formula; method; remark; separation work [J/m²]
NaCl-type KH(100)/chalcopyrite-type CuPN2(101); ML-r²SCAN+rVV10; this method failed a lab check; 1.38
δ-TaNi3(010)/tetragonal La2Pd2O5(100), fit 2; ML-r²SCAN+rVV10; this method failed a lab check; 3.02
orthorhombic PdSi(101)/tetragonal MoO2(101); ML-r²SCAN+rVV10; this method failed a lab check; 1.93
hexagonal Si3N4(0001)/orthorhombic AgCu2PS4(010); ML-r²SCAN+rVV10; this method failed a lab check; 1.28
hexagonal close-packed Os(10-10)/orthorhombic InGaN2(010) [wurtzite (10-10)]; ML-r²SCAN+rVV10; this method failed a lab check; 3.07
3C-Ag(111)/3R-CuCrO2(1-102); ML-r²SCAN+rVV10; this method failed a lab check; 1.11
cubic TbHg(100)/fcc Cu(111), fit 3; ML-r²SCAN+rVV10; this method failed a lab check; 3.02
tetragonal Mo5Ge3(101)/rhombohedral ZrCl2(0001); ML-r²SCAN+rVV10; this method failed a lab check; 0.53
anti-ThCr2Si2-type Gd2BiO2(101)/hexagonal TaB2(0001); ML-r²SCAN+rVV10; this method failed a lab check; 2.18
P63mc InN(11-20) on P42/nmc HfO2(100); ML-r²SCAN+rVV10; this method failed a lab check; 1.60
Pnma PtGe(001) on Ibam SiSe2(010); ML-r²SCAN+rVV10; this method failed a lab check; 0.28
cubic RbHgF3(100)/rhombohedral BaSiF6(11-20); ML-r²SCAN+rVV10; this method failed a lab check; 0.61
monoclinic HfTe3(10-1)/rhombohedral LiRhO2(0001); ML-r²SCAN+rVV10; this method failed a lab check; 0.54
tetragonal K2MgH4(001)/rhombohedral SbI3(10-11); ML-r²SCAN+rVV10; this method failed a lab check; 0.18
cubic Fe(110)/cubic InSb(110); ML-r²SCAN+rVV10; this method failed a lab check; 2.08
cementite-type Cr3C(010)/MAX-phase Zr2InN(0001); ML-r²SCAN+rVV10; this method failed a lab check; 5.17